Estimated by a model fitted to DFT

Within ML-DFT-HSE06, a pair made of an antimony substitutional and copper in an interstitial position (Sb_{Si}–Cuᵢ) in Si (silicon) (remark: shallow levels aren't counted) is found to have a donor ionization energy (+/0) of 0.25 eV.
A pair made of an arsenic substitutional on oxygen and an yttrium substitutional on aluminum (AsO–YAl) in alpha-alumina (R3̄c) was studied in surrogate DFT-HSE06 (remark: shallow levels aren't counted), where its (5+/4+) level relative to the valence band maximum equals 0.58 eV.
Migration of the carbon interstitial in α-quartz germanium dioxide (q=-2) was studied in surrogate DFT-r2SCAN, where its migration barrier equals 1.97 eV.
Within ML-predicted DFT-HSE06, a pair made of a lanthanum substitutional on hafnium and a vacancy on the hafnium sublattice (LaHf–VHf) in polar orthorhombic hafnium oxide (Pca2₁) is found to have an E_bind ((La_{Hf}-V_{Hf})²⁻ from La_{Hf}⁻ + V_{Hf}⁻, isolated defects minus complex) of 0.54 eV.
A pair made of a nitrogen substitutional on oxygen and a sodium substitutional on zirconium (NO–NaZr) in m-zirconia was studied in ML-predicted DFT-HSE06 (remark: shallow levels aren't counted), where its (+/0) level relative to the valence band maximum equals 2.17 eV.
Within ML-estimated DFT-HSE06, a pair made of a rhenium substitutional on carbon and a scandium substitutional on carbon (ReC–ScC) in 3C-silicon carbide (remark: shallow levels aren't counted) is found to have a (2+/+) level's depth below the conduction band minimum of 0.72 eV.
A pair made of a tungsten substitutional on scandium and a vacancy on the scandium sublattice (WSc–VSc) in cubic scandium oxide was studied in ML-predicted DFT-HSE06 (remark: shallow levels aren't counted), where its acceptor ionization energy (0/−) equals 3.27 eV.
S on N's site next to Si on N's site in wurtzite AlN (P63mc) was studied in ML-DFT-HSE06, where its E_bind (neutral pair from neutral constituents, isolated defects minus complex) equals 3.3 eV.
Within estimated DFT-HSE06, a pair made of an aluminum substitutional on silicon and an iron substitutional on silicon (AlSi–FeSi) in alpha-quartz silica (P3₂21) is found to have an E_bind (E_F at the VBM, isolated defects minus complex) of 0.39 eV.
A pair made of a nitrogen substitutional and nickel in an interstitial position (N_{C}–Niᵢ) in cubic diamond (carbon) was studied in surrogate DFT-HSE06, where its E_bind ((N_{C}-Niᵢ)⁰ from N_{C}⁰ + Niᵢ⁰, isolated defects minus complex) equals 2.05 eV.
A pair made of a tin substitutional on indium and an indium interstitial (Sn_{In}–Inᵢ) in bixbyite indium oxide (Ia3̄) was studied in ML-estimated DFT-HSE06, where its E_bind (E_F at the CBM, isolated defects minus complex) equals -0.21 eV.
A pair made of a phosphorus substitutional on nitrogen and a vacancy on the nitrogen sublattice (PN–VN) in β-silicon nitride was studied in surrogate DFT-HSE06 (remark: shallow levels aren't counted), where its (2−/3−) level relative to the valence band maximum equals 5.31 eV.
Within ML-estimated DFT-HSE06, migration of the cadmium interstitial in AlAs (aluminum arsenide) (q=0) is found to have a migration barrier of 0.94 eV.
Within ML-predicted DFT-HSE06, a pair made of a rhenium substitutional on strontium and fluorine in an interstitial position (Re_{Sr}–Fᵢ) in antiferrodistortive strontium titanate (remark: shallow levels aren't counted) is found to have a (+/0) level relative to the valence band maximum of 2.73 eV.
Ru migration by the interstitial mechanism in ZnO (P63mc) (wurtzite, charge +1) was studied in ML-DFT-HSE06, where its migration barrier equals 0.86 eV.
Within surrogate DFT-HSE06, a pair made of a boron substitutional on gallium and an oxygen interstitial (B_{Ga}–Oᵢ) in beta-gallium oxide (C2/m) is found to have an E_bind (neutral pair from neutral constituents, isolated defects minus complex) of 0.78 eV.
Li on B's site next to a vacancy of B in h-BN (P63/mmc) was studied in ML-predicted DFT-HSE06, where its E_bind (E_F at the VBM, isolated defects minus complex) equals 3.99 eV.
Migration of the phosphorus interstitial in bulk 2H-molybdenum disulfide (q=+1) was studied in estimated DFT-r2SCAN, where its migration barrier equals 0.82 eV.
F on As's site next to a vacancy of As in zinc-blende GaAs (F-43m) was studied in ML-estimated DFT-HSE06, where its E_bind (neutral pair from neutral constituents, isolated defects minus complex) equals 1.31 eV.
Within estimated DFT-HSE06, a pair made of an oxygen substitutional on arsenic and hydrogen in an interstitial position (O_{As}–Hᵢ) in CuAu-I ordered In₀.₅Ga₀.₅As (atomically ordered alloy) is found to have an E_bind (E_F at the CBM, isolated defects minus complex) of 0.88 eV.
Within ML-DFT-HSE06, Ba on Zn's site next to W on Zn's site in InGaZnO4 (P2/m) (an ordered alloy) is found to have an E_bind ((Ba_{Zn}-W_{Zn})³⁺ from Ba_{Zn}⁰ + W_{Zn}³⁺, isolated defects minus complex) of 0.04 eV.
Within estimated DFT-r2SCAN, migration of the sulfur interstitial in ZnSe (zinc selenide) (q=-2) is found to have a migration barrier of 1.17 eV.
A pair made of an oxygen substitutional and a tellurium substitutional (OGe–TeGe) in Ge (germanium) was studied in ML-predicted DFT-HSE06, where its E_bind (neutral pair from neutral constituents, isolated defects minus complex) equals 2.4 eV.
A pair made of a silver substitutional on hafnium and a copper substitutional on hafnium (AgHf–CuHf) in monoclinic ordered Hf₀.₅Zr₀.₅O₂ (Pc) (atomically ordered alloy) was studied in ML-estimated DFT-HSE06 (remark: shallow levels aren't counted), where its (2−/3−) level relative to the valence band maximum equals 1.73 eV.